## a-TiO2–Ga2O3 (78.8 mol% TiO2, 21.2 mol% Ga2O3)
an ML model of a learned potential results
mass density ρ_m: 4.39 g cm⁻³

## a-SiO2–Y2O3–La2O3 (80.2 mol% SiO2, 16.2 mol% Y2O3, 3.6 mol% La2O3)
an ML model of a learned potential results
mass density ρ_m: 3.29 g cm⁻³

## a-Si13As30Te51O6 (at.%)
an ML model of a learned potential results
mass density ρ_m: 4.76 g cm⁻³

## amorphous Sb8Se33Te59
an ML model of a learned potential results
mass density ρ_m: 5.46 g cm⁻³

## a-Ga10Ge30Se18S42 (at.%)
an ML model of a learned potential results
mass density ρ_m: 3.61 g cm⁻³

## amorphous S86Nb14 oxide
an ML model of a learned potential results
mass density ρ_m: 3.20 g cm⁻³

## a-SiO2-TiO2 (molar ratio 97:3)
an ML model of a learned potential results
mass density ρ_m: 2.16 g cm⁻³

## a-Nb2O5–MgO–Ga2O3 (29.7 mol% Nb2O5, 55.1 mol% MgO, 15.2 mol% Ga2O3)
an ML model of a learned potential results
mass density ρ_m: 4.50 g cm⁻³

## amorphous In64Sr23Si13 oxide
an ML model of a learned potential results
mass density ρ_m: 4.56 g cm⁻³

## a-Ge20Sb11Se69 (at.%)
an ML model of a learned potential results
mass density ρ_m: 4.29 g cm⁻³

## a-Sc2O3–SiO2–MgO (32.5 mol% Sc2O3, 39.7 mol% SiO2, 27.8 mol% MgO)
an ML model of a learned potential results
mass density ρ_m: 3.24 g cm⁻³

## a-Ge36Sb19Te20S25 (at.%)
an ML model of a learned potential results
mass density ρ_m: 4.77 g cm⁻³

## a-Ge11Sb13Te76 (at.%)
an ML model of a learned potential results
mass density ρ_m: 5.74 g cm⁻³

## amorphous Al45Si26La21Ti8 oxide
an ML model of a learned potential results
mass density ρ_m: 3.62 g cm⁻³

## a-Al2O3–Y2O3–Ta2O5 (53 mol% Al2O3, 30 mol% Y2O3, 17 mol% Ta2O5)
an ML model of a learned potential results
mass density ρ_m: 4.85 g cm⁻³

## a-Ge5Si28As32Se35 (at.%)
an ML model of a learned potential results
mass density ρ_m: 3.71 g cm⁻³

## a-SiO2–Y2O3–SrO–Al2O3 (89 mol% SiO2, 3.1 mol% Y2O3, 6.3 mol% SrO, 1.6 mol% Al2O3)
an ML model of a learned potential results
mass density ρ_m: 2.49 g cm⁻³

## amorphous Mg52Si48 oxynitride with 6% N
an ML model of a learned potential results
mass density ρ_m: 2.68 g cm⁻³

## a-Ge4Si8As88 (at.%)
an ML model of a learned potential results
mass density ρ_m: 4.39 g cm⁻³

## a-Si0.63La0.2Al0.17O1.15N0.45
an ML model of a learned potential results
mass density ρ_m: 3.57 g cm⁻³

## amorphous Te58Al26Ti16 oxide
an ML model of a learned potential results
mass density ρ_m: 4.21 g cm⁻³

## amorphous Si70Y30 oxynitride with 9% N
an ML model of a learned potential results
mass density ρ_m: 3.23 g cm⁻³

## amorphous Ge31S30Sb39
an ML model of a learned potential results
mass density ρ_m: 4.75 g cm⁻³

## a-Si0.69Al0.31O1.08N0.51
an ML model of a learned potential results
mass density ρ_m: 2.68 g cm⁻³